Machine-learning estimates, not calculations

At the ML-predicted r2SCAN+rVV10 level, Fm-3m Rb2O(111) on F-43m ZnSe(111)B shows a work of separation of 1.2 J/m².
At the ML-predicted r2SCAN+rVV10 level, the interface between Nb(110) and Y2Si2O7(111) (remark: this method failed a lab check: a work of adhesion's change between two substrates) shows a work of separation of 1.5 J/m².
At the ML-predicted r2SCAN+rVV10 level, the D022 NbGa3(101)/cubic HoTl(100) interface shows a work of separation of 3.1 J/m².
At the ML-predicted r2SCAN+rVV10 level, the trigonal TiSe2(0001)/orthorhombic Co2Si(001) interface shows a work of separation of 1.2 J/m².
At the ML-predicted r2SCAN+rVV10 level, the interface between Pt(111) and NbN(110) (remark: this method has passed no lab check, and failed one on pairs that react) shows a work of separation of 4.3 J/m².
At the ML-predicted r2SCAN+rVV10 level, the scheelite-type ZrGeO4(112)/rhombohedral RbSmS2(0001) interface shows a work of separation of 0.4 J/m².
At the ML-predicted r2SCAN+rVV10 level, the tetragonal MoSi2(001)/CsCl-type SmRh(100) interface shows a work of separation of 4.7 J/m².
At the ML-predicted r2SCAN+rVV10 level, the C15 ZrW2(111)/fcc Cu(111) interface shows a work of separation of 4.2 J/m².
At the ML-predicted r2SCAN+rVV10 level, the rhombohedral Bi(0001)/cubic Nb3Sn(100) interface shows a work of separation of 1.8 J/m².
According to ML-predicted r2SCAN+rVV10, La(001) on SiC(11−20) (4H structure) (remark: this method failed its lab check) has a work of separation of 2.9 J/m².
According to ML-predicted r2SCAN+rVV10, the cubic Ge(111)/hexagonal CaAgAs(0001) interface has a work of separation of 1.1 J/m².
At the ML-predicted r2SCAN+rVV10 level, F-43m NiMnSb(110) on P63/mmc K3P(10-10) (remark: this method failed a lab check: work of separation) shows a work of separation of 0.8 J/m².